Machine-learning estimates, not calculations

With ML-predicted HSE06, we obtain for Ag on Ga's site next to Se on O's site in monoclinic Ga2O3 (remark: shallow levels aren't counted) a position of the +4/+2 level above the VBM of 1.16 eV.
With ML-r2SCAN, we obtain for C_O bound to a nearest-neighbour O vacancy, q = 0 in tetragonal ZrO2 a migration barrier of 1.81 eV.
Calculations on the N interstitial and an extra Cu atom between lattice sites side by side in silicon with ML-estimated HSE06 (remark: shallow levels aren't counted) yield a position of the +2/+1 level above the VBM of 0.01 eV.
Calculations on the Ge_Ga-Zn_Ga complex in wurtzite GaN with ML-HSE06 yield a binding energy with pair and constituents neutral of 3.38 eV.